AsLiNpO6 (P-1); ML-r2SCAN+U; hole eff. mass: 22.6 m_e
(311)-oriented Au2BZr4 surface (Fd-3m); ML-DFT-PBEsol; E_vac − E_F: 3.71 eV
tungsten (100)/single-layer arsenene; ML-r2SCAN+rVV10; rigid work of separation: 5.23 J/m²
(1-12)-oriented CuLi2O12P4 surface (P-1); ML-r2SCAN+rVV10; IP: 7.54 eV